Within ML-r²SCAN+U and HSE06, Sr₂Fe(OH)₆ (P2₁/c) is found to have a strongest infrared line of 2060 cm-1.
In₂Te₂S (Imm2) was studied in ML-r²SCAN+rVV10 and r²SCAN, where its strongest infrared line equals 299 cm-1.